Estimated by a model fitted to DFT

When a Zr_Y substitution next to an extra, interstitial Be atom in cubic Y2O3 is calculated with ML-HSE06 (remark: shallow levels aren't counted), the transition level for 0/-1 relative to the VBM is 5.32 eV.
When Li on Hf's site next to N on O's site in monoclinic HfO2 is calculated with ML-HSE06 (remark: shallow levels aren't counted), the +2/+1 charge-state transition energy above the VBM is 1.69 eV.
We ran estimated HSE06 on the nearest-neighbour pair of Fe substituting for Al and interstitial Cu in alpha-Al2O3 (R-3c) (remark: shallow levels aren't counted) and found that its +3/+2 thermodynamic level (from VBM) is 0.57 eV.
When a Fe atom occupying a Zn site paired with a Co atom at an interstitial site in zinc-blende ZnS is calculated with estimated HSE06 (remark: shallow levels aren't counted), the +2/+1 level relative to the VBM is 0.62 eV.
When the Ga-on-N substitution paired with Ga at an interstitial site at nearest-neighbour distance in wurtzite GaN is calculated with surrogate HSE06 (remark: shallow levels aren't counted), the E(+1/-1) − E_VBM is 2.93 eV.
We ran ML-estimated HSE06 on an extra Fe atom between lattice sites adjacent to interstitial N in monoclinic ZrO2 (P21/c) (remark: shallow levels aren't counted) and found that its +1/0 level relative to the VBM is 2.83 eV.
When Se on Si's site next to interstitial H in c-Si is calculated with ML-estimated HSE06 (remark: shallow levels aren't counted), the transition level above valence band (+1/0) is 1.04 eV.
When vanadium incorporated on the silicon sublattice complexed with titanium incorporated on the carbon sublattice in 4H-silicon carbide is calculated with ML-estimated HSE06 (remark: shallow levels aren't counted), the (0/−1) charge transition level above the VBM is 2.21 eV.
When the first-neighbour pair formed by C at an interstitial site and substitutional Al on the Si site in quartz (SiO2) (P3221) is calculated with ML-estimated HSE06 (remark: shallow levels aren't counted), the energy of the +1/0 transition above the valence band top is 3.49 eV.
We ran ML-HSE06 on an extra, interstitial nitrogen atom beside a lithium atom occupying an aluminum site in w-AlN (remark: shallow levels aren't counted) and found that its transition level above valence band (-2/-3) is 4.35 eV.
We ran ML-predicted HSE06 on Ag at a Hf site next to a missing O atom in zircon-type HfSiO4 (remark: shallow levels aren't counted) and found that its -1/-3 level relative to the VBM is 4.39 eV.
When substitutional Be on the Sc site immediately neighbouring the V_Sc defect in C-type Sc2O3 is calculated with ML-predicted HSE06 (remark: shallow levels aren't counted), the -2/-4 level relative to the VBM is 2.28 eV.
When substitutional Se on the Si sublattice next to Sn at a Ge site in zinc-blende SiGe (an ordered alloy) is calculated with ML-predicted HSE06 (remark: shallow levels aren't counted), the ε(+2/+1) − E_V is 0.47 eV.
We ran ML-HSE06 on Na on W's site next to Sn on W's site in 2H-WSe2 (remark: shallow levels aren't counted) and found that its -2/-3 level relative to the VBM is 1.03 eV.
We ran ML-HSE06 on As on the Hf site paired with W at a Hf site in Hf0.5Zr0.5O2 in hafnia's polar orthorhombic form, with Hf and Zr in alternate (001) planes (remark: shallow levels aren't counted) and found that its +2/+1 level relative to the VBM is 3.27 eV.
When one Be atom in an interstitial position adjacent to a single Ga atom replacing Zn in zinc-blende ZnTe is calculated with estimated HSE06 (remark: shallow levels aren't counted), the E(+3/+1) − E_VBM is 0.9 eV.
When a single Cr interstitial adjacent to B substituting for In in bixbyite In2O3 (Ia-3) is calculated with surrogate HSE06 (remark: shallow levels aren't counted), the +4/+3 thermodynamic level (from VBM) is 0.21 eV.
When a vacancy left by a missing O atom and a single Cr interstitial side by side in hexagonal La2O3 is calculated with ML-estimated HSE06 (remark: shallow levels aren't counted), the ε(0/-1) − E_V is 4.67 eV.
When a nearest-neighbor pair of a Mn_i interstitial and a missing germanium atom in rutile GeO2 is calculated with estimated HSE06 (remark: shallow levels aren't counted), the ε(+1/0) above the valence band maximum is 1.59 eV.
When In on Mo's site next to Si on Mo's site in bulk 2H-MoS2 is calculated with surrogate HSE06 (remark: shallow levels aren't counted), the position of the -2/-3 level above the VBM is 1 eV.
We ran ML-predicted HSE06 on an extra Cl atom between lattice sites in the first coordination shell of substitutional Zr on the Ga site in monoclinic Ga2O3 (remark: shallow levels aren't counted) and found that its thermodynamic +2/+1 level above the valence band is 2.29 eV.